ML estimates for materials that may not exist

With ML-BEEF-vdW, on RPBE's structures, we obtain for a (10-11)-oriented surface of Y₂Rh₃Pt intermetallic in R-3m an energy of adsorption Ead of hydrogen at the BEEF-vdW level of -0.71 eV.
With ML-HSE, we obtain for Sc₃AsOS in P2₁/m a predicted bandgap of 0.00 eV.
Calculations on a-Al₀.₆Lu₀.₄O₁.₅ deposited on 4H-SiC with ML-r2SCAN with hybrid band edges (remark: a learned potential made the glass; this method failed a lab check) yield a conduction-band offset ΔEc (barrier for electrons) of 0.74 eV.
With ML-r²SCAN, we obtain for a (110)-oriented surface of PtGaNbO₆ (platinum gallium niobium oxide) in P4₂nm (from the bulk band edges) an E_vac − E_VBM of 7.34 eV.
Calculations on ZnO(000-1) with a MoP overlayer with ML-r²SCAN yield an interfacial energy of 0.51 J/m².
With ML-r²SCAN, we obtain for Bi₂MgO₆ (bismuth magnesium oxide) in P321 a B0 of 136 GPa.
With ML-r²SCAN, we obtain for Pd₆Au₂Zn intermetallic in C2/m a predicted bandgap of 0.00 eV.
Calculations on Na₃Li(CN₂)₂ in R-3 with ML-r²SCAN yield an electron band mass of 0.64 m0.
Calculations on a (010)-oriented surface of La₁₁BiTm₂₀O₄₈ (lanthanum bismuth thulium oxide) in F222 with ML-r²SCAN yield a surface energy γ of 1.28 J/m².
With an ML model of a dielectric-dependent hybrid + spin-orbit coupling, we obtain for the PbSn₀.₅Ti₀.₅O₃/Ca₀.₅Pb₀.₅ZrO₃ heterojunction, pseudomorphic on SrTi₀.₇₅Ge₀.₂₅O₃(001) (remark: this method failed a lab check) an electron barrier from PbSn₀.₅Ti₀.₅O₃ into Ca₀.₅Pb₀.₅ZrO₃ of 1.54 eV.
With ML-r2SCAN+rVV10, we obtain for C₈H₁₂ClN₃O₃S in P2₁ a mh* of 9.0 m0.
Calculations on the β-(Al₀.₆₂₅Ga₀.₃₇₅)₂O₃/β-Al₀.₂₅In₀.₂₅Ga₁.₅O₃ heterojunction, pseudomorphic on β-Al₀.₅In₀.₅GaO₃(010) with an ML model of a dielectric-dependent hybrid + spin-orbit coupling (remark: this method failed a lab check) yield an electron barrier from β-Al₁.₂₅Ga₀.₇₅O₃ into β-Al₀.₂₅In₀.₂₅Ga₁.₅O₃ of -1.16 eV.
With ML-r²SCAN, we obtain for Ti(SiO₃)₂(111) surface in Pa-3 an E_vac − E_VBM of 8.07 eV.
With ML-r2SCAN+rVV10, we obtain for Ta₀.₃₁Te₀.₃₁Se₀.₃₈ glass (remark: a learned potential made the glass) a density ρ of 7.35 g/cm^3.
With ML-r2SCAN with HSE06's shift, we obtain for amorphous Fe81Y19 oxynitride with 36% N (remark: a learned potential made the glass; this method failed a lab check) a predicted Tauc bandgap Eg of 3.14 eV.
Calculations on the (120) surface of GaOF in Pmn21 with ML-r²SCAN yield an E_vac − E_VBM of 8.31 eV.
Calculations on HfAl₃O₆H₂ in P2₁2₁2 with ML-r²SCAN yield a ΔEf of -2.77 eV per atom.
Calculations on ruthenium containing dissolved lanthanum at 900 kelvin with ML-r²SCAN yield a free energy change per solute atom on segregation from the bulk to grain boundaries of -1.58 eV.
With ML-r2SCAN+rVV10, we obtain for Rb3Ca2US6 in C2/m an electron band mass of 6.9 m0.
Calculations on Ge₀.₂₉Te₀.₂₉Se₀.₃₅S₀.₀₇ glass with ML-r2SCAN+rVV10 (remark: a learned potential made the glass) yield a density ρ of 4.58 g/cm^3.
Calculations on La₃LuO₆ (lanthanum lutetium oxide) in P3m1 with ML-r2SCANh (remark: without LO-TO splitting) yield a maximum zone-center phonon frequency (no LO-TO splitting) of 561 1/cm.
With ML-r²SCAN, we obtain for glassy Fe₀.₆₅Y₀.₁₆Si₀.₀₅B₀.₁₄ (remark: a learned potential made the glass; the modulus is about 15% above a fully relaxed glass's) an E of 108 GPa.
With ML-r²SCAN, we obtain for Ag3Hf on amorphous SiO2 (remark: a learned potential made the glass) an ideal work of separation with unrelaxed surfaces of 0.39 J/m².
With ML-r2SCAN+rVV10, we obtain for In₀.₁₄Ge₀.₅₂Te₀.₂₆Se₀.₀₈ glass (remark: a learned potential made the glass) an E of 43.8 GPa.